Surrogate-model predictions for materials that may not exist (not calculations):

Compound; Space group; Case; Theory; Result
CdCa3O4; I4/mmm; (001) facet; ML-r²SCAN; E_ads of OH (r2SCAN) 1.47 eV
GaNbGe; Cmcm; (023) facet; ML-r²SCAN; adsorption energy E_ads of H at the r2SCAN level -0.25 eV
Zn3Ni2Ti2; R-3m; (11-20) facet; ML-RPBE; RPBE adsorption energy of H -0.67 eV
F2Pt4Al3; Cmce; (001) facet; ML-r²SCAN; adsorption energy E_ads of F at the r2SCAN level -0.31 eV